Properties predicted by machine learning for known or invented materials (not simulated directly)

orthorhombic Zr₂Se₄Zn₃ (space group Fmmm) by ML-DFT-r2SCAN -> visible light transmittance of a 10 nm film 44.3 %
monoclinic U₄Sn₃Ge₂Mo₆O₄₀ (space group C2/c), calculated at 300 K by ML-DFT-r2SCAN -> κph with boundary scattering for 100 nm grains 1.28 W/m·K
Pm-3m HfIr3(100) on R-3m RbLuS2(0001) by ML-r2SCAN+rVV10 with HSE06 band edges (remark: this method failed a lab check) -> p-type SBH 0.18 eV
hexagonal Y₃NiIn₃Si₂ (space group P-62m) by ML-DFT-r2SCAN -> imaginary part of the interband dielectric function at 1.25 eV 23.1
orthorhombic Nb₅FeNi₃Pd₉ (space group Cmmm) by ML-DFT-r2SCAN -> imaginary part of the interband dielectric function at 1 eV 45.2
orthorhombic InGaTe₃ (space group Cmc2₁) by ML-r2SCAN + spin-orbit coupling -> r2SCAN Eg w/ SOC 0.48 eV
triclinic C₂₂H₃₂Ag₂N₁₆ (space group P-1) by ML-r2SCAN + spin-orbit coupling -> spin-splitting energy ΔE (VB) 0.00 meV
Mg6Pd4Pt5 (space group I4/m) by ML-DFT-r2SCAN -> imaginary part of the interband dielectric function at 2 eV 18.2
C27H34N6RuGe3 (space group R3) by ML-r2SCAN+rVV10 -> slope of Eg versus pressure -27 meV/GPa
Ca2LaCo3 (space group Fmmm) by ML-DFT-r2SCAN -> average interband contribution to Im(ε) in the 800–2500 nm range 24.7
hexagonal AlGa₄Pd (space group P-6m2) by ML-DFT-r2SCAN -> ρλ product along the least favorable axis 12.4 ×10⁻¹⁶ Ω m²
monoclinic Na₁₆NiFe₇Sn₈Se₃₂ (space group Cm) by ML-DFT-r2SCAN -> mass per unit volume 4.06 g cm⁻³